## trigonal MgBe2N2 (10-11) on a cubic mercuric fluoride (111) substrate
ML-r2SCAN+rVV10 results
remark: this method failed a lab check
ideal work of separation: 1.55 J m-2

## orthorhombic AuSn4 (010) on a hexagonal YCuO2 (11-22) substrate
ML-r2SCAN+rVV10 results
remark: this method failed a lab check
ideal work of separation: 0.92 J m-2

## P-3m1 Mg3Sb2(0001) on I-42d CuGaSe2(110)
ML-r2SCAN+rVV10 results
remark: this method failed a lab check
ideal work of separation: 0.78 J m-2

## Pnma Cs2S(001) on I-42d CuAlTe2(110), fit 3
ML-r2SCAN+rVV10 results
remark: this method failed a lab check
ideal work of separation: 0.57 J m-2

## hexagonal magnesium (0001) on a tetragonal copper indium sulfide (110) substrate
ML-r2SCAN+rVV10 results
remark: this method failed a lab check
ideal work of separation: 1.06 J m-2

## zircon gadolinium vanadate (100) on a rhombohedral Sb2TeSe2 (0001) substrate
ML-r2SCAN+rVV10 results
remark: this method failed a lab check
ideal work of separation: 0.32 J m-2

## γ-Ca2GeO4 (010) on a hexagonal Ta4AlC3 (0001) substrate, lattice match 2
ML-r2SCAN+rVV10 results
remark: this method failed a lab check
ideal work of separation: 2.09 J m-2

## hexagonal tantalum diboride (10-12) on a tetragonal molybdenum disilicide (001) substrate
ML-r2SCAN+rVV10 results
remark: this method failed a lab check
ideal work of separation: 3.87 J m-2

## trigonal magnesium chloride (0001) on an orthorhombic AlInN2 (110) [wurtzite (10-10)] substrate, lattice match 2
ML-r2SCAN+rVV10 results
remark: this method failed a lab check
ideal work of separation: 0.28 J m-2

## cubic zirconium nitride (100) on a cubic lanthanum aluminate (110) substrate
ML-r2SCAN+rVV10 results
remark: this method failed a lab check
ideal work of separation: 1.48 J m-2

## Pna21 MgGeN2(010) on P-4m2 InGaP2(112) [zincblende (110)]
ML-r2SCAN+rVV10 results
remark: this method failed a lab check
ideal work of separation: 1.32 J m-2

## hexagonal strontium (10-10) on a rhombohedral indium monoselenide (0001) substrate
ML-r2SCAN+rVV10 results
remark: this method failed a lab check
ideal work of separation: 1.58 J m-2

## titanium dioxide (100) (P4_2/mnm) on a hexagonal perovskite Ba5Ta4O15 (0001) substrate
ML-r2SCAN+rVV10 results
remark: this method failed a lab check
ideal work of separation: 0.36 J m-2

## Cu3Au-type NbIr3 (111) on a hexagonal tungsten carbide (10-10) substrate
ML-r2SCAN+rVV10 results
remark: this method failed a lab check
ideal work of separation: 5.59 J m-2

## cubic calcium sulfide (100) on a rhombohedral Ca2PI (10-14) substrate
ML-r2SCAN+rVV10 results
remark: this method failed a lab check
ideal work of separation: 0.72 J m-2

## cubic cobalt monosilicide (100) on a tetragonal yttrium disilicide (001) substrate
ML-r2SCAN+rVV10 results
remark: this method failed a lab check
ideal work of separation: 2.79 J m-2

## hexagonal BaAg5 (10-10) on an orthorhombic Y3Ge5 (010) substrate
ML-r2SCAN+rVV10 results
remark: this method failed a lab check
ideal work of separation: 1.60 J m-2

## tetragonal Nb3Si (100) on a Ta2S3 (10-1) (P2_1/m) substrate
ML-r2SCAN+rVV10 results
remark: this method failed a lab check
ideal work of separation: 2.14 J m-2

## hexagonal cobalt (0001) on a rhombohedral RbLaO2 (10-14) substrate, lattice match 2
ML-r2SCAN+rVV10 results
remark: this method failed a lab check
ideal work of separation: 0.99 J m-2

## P21/c Bi2O3(010) on P63/mmc MoS2(0001), fit 2
ML-r2SCAN+rVV10 results
remark: this method failed a lab check
ideal work of separation: 0.26 J m-2

## cubic Laves phase YRh2 (110) on a tetragonal cadmium tin phosphide (110) substrate
ML-r2SCAN+rVV10 results
remark: this method failed a lab check
ideal work of separation: 2.84 J m-2

## Fm-3m NaCl(100) on I41/amd YPO4(100), fit 2
ML-r2SCAN+rVV10 results
remark: this method failed a lab check
ideal work of separation: 0.52 J m-2

## cubic scandium trialuminide (100) on a tetragonal Cs2HgO2 (001) substrate, lattice match 2
ML-r2SCAN+rVV10 results
remark: this method failed a lab check
ideal work of separation: 0.26 J m-2

## R-3m NaHoS2(0001) on P-4m2 AlGaAs2(100) [zincblende (110)]
ML-r2SCAN+rVV10 results
remark: this method failed a lab check
ideal work of separation: 0.25 J m-2